Learned estimates of DFT results for known or invented materials (not calculations)

We ran ML-r²SCAN+rVV10 with HSE06 band edges on the Al (111)/Cu2HgSiSe4 (110) interface (remark: this method failed a lab check) and found that its n-SBH is 0.09 eV.
When Mg3Ta4Zn4Ag14Pt5 (#107) is calculated with ML-r²SCAN, the plasma frequency is 3.73 eV.
We ran ML-HSE06 on Li6Be3Zn7S13 (#4) and found that its estimated electronic band gap is 4.35 eV.
When a-SiO2/a-HfO2 (oxide layer: 75% Na + 25% Gd) is calculated with ML-r²SCAN (remark: a learned potential made the glass; this method failed a lab check; the HfO2 is largely crystalline), the Vth change is -1.347 V.